Output of a DFT surrogate for real and hypothetical materials:

We ran ML-r2SCAN meta-GGA on HfLi2O6Te (R3, #146) and found that its largest longitudinal open-circuit electric field per unit uniaxial stress is 16 mV m/N.

When scandium tantalate (Pnc2, #30) is calculated with ML-r2SCAN meta-GGA, the largest longitudinal open-circuit electric field per unit uniaxial stress is 53 mV m/N.

We ran ML-r2SCAN meta-GGA on Cs3HfInLi2Se6 (C222, #21) and found that its largest longitudinal open-circuit electric field per unit uniaxial stress is 32 mV m/N.

We ran ML-r2SCAN meta-GGA on AlMgPtTi (F-43m, #216) and found that its largest longitudinal open-circuit electric field per unit uniaxial stress is 9 mV m/N.

We ran ML-r2SCAN+rVV10 and r2SCAN on PbSe4Sr3 (Pmm2, #25) and found that its largest longitudinal open-circuit electric field per unit uniaxial stress is 53 mV m/N.

When Br2F12Sr7 (P-6, #174) is calculated with ML-r2SCAN and HSE06, the largest longitudinal open-circuit electric field per unit uniaxial stress is 53 mV m/N.

We ran ML-r2SCAN meta-GGA on Ho2LaO6Sc (R3, #146) and found that its largest longitudinal open-circuit electric field per unit uniaxial stress is 30 mV m/N.

When BiScTe3 (R3c) is calculated with ML-r2SCAN meta-GGA, the largest longitudinal open-circuit electric field per unit uniaxial stress is 77 mV m/N.

When Ge5O14Sr3Zn (P321, #150) is calculated with ML-r2SCAN meta-GGA, the largest longitudinal open-circuit electric field per unit uniaxial stress is 13 mV m/N.

We ran ML-r2SCAN meta-GGA on Zn3BeS4 (Pmn21) and found that its largest longitudinal open-circuit electric field per unit uniaxial stress is 13 mV m/N.

We ran ML-r2SCAN meta-GGA on Li2ZnSiSe4 (I-4) and found that its largest longitudinal open-circuit electric field per unit uniaxial stress is 45 mV m/N.

We ran ML-r2SCAN meta-GGA on Mg2ZnSi2O7 (P-421m) and found that its largest longitudinal open-circuit electric field per unit uniaxial stress is 17 mV m/N.

When BaP (P-62m, #189) is calculated with ML-r2SCAN+rVV10 and r2SCAN, the largest longitudinal open-circuit electric field per unit uniaxial stress is 24 mV m/N.

When Na7LiF8 (P42) is calculated with ML-r2SCAN meta-GGA, the largest longitudinal open-circuit electric field per unit uniaxial stress is 27 mV m/N.

When BF6LiPd (P1, #1) is calculated with ML-r2SCAN meta-GGA, the largest longitudinal open-circuit electric field per unit uniaxial stress is 232 mV m/N.

We ran ML-r2SCAN+rVV10 and r2SCAN on Ba3SnS4 (Pmm2) and found that its largest longitudinal open-circuit electric field per unit uniaxial stress is 68 mV m/N.

We ran ML-r2SCAN meta-GGA on BaCd4S5 (R3m, #160) and found that its largest longitudinal open-circuit electric field per unit uniaxial stress is 111 mV m/N.

When F3Fr2I (C2221, #20) is calculated with ML-r2SCAN meta-GGA, the largest longitudinal open-circuit electric field per unit uniaxial stress is 56 mV m/N.

When O13Tl2V5 (I4mm, #107) is calculated with ML-r2SCAN+U and HSE06, the largest longitudinal open-circuit electric field per unit uniaxial stress is 121 mV m/N.

When tungsten(VI) oxytetrachloride (I4, #79) is calculated with ML-r2SCAN+rVV10 and r2SCAN, the largest longitudinal open-circuit electric field per unit uniaxial stress is 230 mV m/N.

We ran ML-r2SCAN+rVV10 and r2SCAN on BaCdAuAs (F-43m) and found that its largest longitudinal open-circuit electric field per unit uniaxial stress is 27 mV m/N.

We ran ML-r2SCAN+rVV10 and r2SCAN on As2Bi3In3S12 (P63mc, #186) and found that its largest longitudinal open-circuit electric field per unit uniaxial stress is 82 mV m/N.

When SrYAsO (P63mc) is calculated with ML-r2SCAN meta-GGA, the largest longitudinal open-circuit electric field per unit uniaxial stress is 57 mV m/N.

We ran ML-r2SCAN+U and HSE06 on Al8CdFe3O16 (P-4m2, #115) and found that its largest longitudinal open-circuit electric field per unit uniaxial stress is 5 mV m/N.